# Values estimated by a neural network for real and hypothetical materials

Formula	Space group	Theory	R at λ = 550 nm [%]
orthorhombic Ba3IrCu	Pmmn, no. 59	ML-r²SCAN	44.1
hexagonal LaRhHg	P-62m, no. 189	ML-r²SCAN	55.9
Ce2CuAl9	R3m	ML-r²SCAN	61.4
tetragonal Rh5Ni4Mn4	I4/m, no. 87	ML-r²SCAN	65.2
tetragonal HfZrRu2	P4/mmm, no. 123	ML-r²SCAN	50.1
monoclinic Au3Zn8	C2/m, no. 12	ML-r²SCAN	75.0
tetragonal MoPt9Zn2	P4/mmm, no. 123	ML-r²SCAN	67.8
La4BrCl3	P-6m2	ML-r2SCAN+rVV10	49.0
Ba3Ti5Al2Sn3	C2/m	ML-r²SCAN	46.6
rhombohedral Ca3Zn4	R-3, no. 148	ML-r²SCAN	67.7
orthorhombic NiPtO4	Immm, no. 71	ML-r2SCAN+rVV10	24.8
tetragonal Sc2CuMg9	P4/mmm, no. 123	ML-r²SCAN	66.6
rhombohedral LaPdGaAl	R3m, no. 160	ML-r²SCAN	46.2
trigonal YTa2AlGa	P-3, no. 147	ML-r²SCAN	49.8
Y5As4Se	Immm	ML-r2SCAN+rVV10	34.0
hexagonal In2Ge3	P6_3/mmc, no. 194	ML-r²SCAN	69.2
LaNi4Al8	I4/mmm	ML-r²SCAN	50.5
Mg8IrAu2	C2/m	ML-r²SCAN	66.4
Ta4RhCd	F-43m	ML-r²SCAN	57.6
monoclinic Ca2Pd6Ge	C2/m, no. 12	ML-r²SCAN	55.3
trigonal Ba3ScSe2O9	P-3m1, no. 164	ML-r²SCAN	16.0
orthorhombic Sr3S4Si4	Immm, no. 71	ML-r²SCAN	25.9
HfMnGa3	I-4m2	ML-r²SCAN	51.6
monoclinic Sc4CAg2Cl3	C2/m, no. 12	ML-r²SCAN	34.7
rhombohedral SrIrInGa	R3m, no. 160	ML-r²SCAN	56.2
hexagonal ZrMg2Pd9	P6_3/mmc, no. 194	ML-r²SCAN	58.7
hexagonal Al3Sb	P6_3/mmc, no. 194	ML-r²SCAN	83.9
tetragonal Ac3In3Ga8Pt8	I4mm, no. 107	ML-r²SCAN	52.5
tetragonal BiPt2O5	P4_2/mnm, no. 136	ML-r²SCAN	24.4
triclinic Ti2Nb6Mo	P-1, no. 2	ML-r²SCAN	55.6
tetragonal Rh2ZrO	I4/mmm, no. 139	ML-r²SCAN	49.6
hexagonal Ca6Mg3In24SiIr2	P-62m, no. 189	ML-r²SCAN	70.5